Q: What does ML-r2SCAN meta-GGA give for La3Zr2V5O20 [I41/a]?
A: The Fröhlich α (electrons) is 4.6.

Q: What does ML-r2SCAN meta-GGA give for BaSiN2 [I-42d]?
A: The Fröhlich α (electrons) is 2.41.

Q: What does ML-r2SCAN meta-GGA give for CaSi7N10 [Pc]?
A: The Fröhlich α (electrons) is 2.15.

Q: What does ML-r2SCAN meta-GGA give for BaSrB4H16 [P-1]?
A: The Fröhlich α (electrons) is 6.1.

Q: What does ML-r2SCAN meta-GGA give for PbBiO(AsO4) [P-1]?
A: The Fröhlich α (electrons) is 2.90.

Task: estimate the ML-r2SCAN meta-GGA result for YCu2ScO4 [P-3m1].
Answer: Fröhlich α (electrons) 1.85

Task: estimate the ML-r2SCAN meta-GGA result for Rb2KZrSeClF4 [Imm2].
Answer: Fröhlich α (electrons) 9.4

Task: estimate the ML-r²SCAN+rVV10 and r²SCAN result for Rb3Sm2CrSe6 [I4mm].
Answer: Fröhlich α (electrons) 2.59

Task: estimate the ML-r2SCAN meta-GGA result for CaSc3AgGeSe7 [P21/m].
Answer: Fröhlich α (electrons) 1.48

Task: estimate the ML-r2SCAN meta-GGA result for Cu4NpTe4 [I-42m].
Answer: Fröhlich α (electrons) 0.42

Q: What does ML-r²SCAN+rVV10 and r²SCAN give for Y12Al4CrSb5S33 [C2]?
A: The Fröhlich α (electrons) is 3.04.

Task: estimate the ML-r2SCAN meta-GGA result for BaMg(SO4)2 [R-3].
Answer: Fröhlich α (electrons) 3.27

Task: estimate the ML-r2SCAN meta-GGA result for Li2PbSe3 [P63/mcm].
Answer: Fröhlich α (electrons) 0.93

Q: What does ML-r²SCAN+rVV10 and r²SCAN give for MgBeO2 [Pmn21]?
A: The Fröhlich α (electrons) is 1.54.

Q: What does ML-r2SCAN meta-GGA give for YbCu2ScO4 [P-3m1]?
A: The Fröhlich α (electrons) is 4.4.

Task: estimate the ML-r2SCAN meta-GGA result for Sr2TiSnO6 [Fm-3m].
Answer: Fröhlich α (electrons) 4.1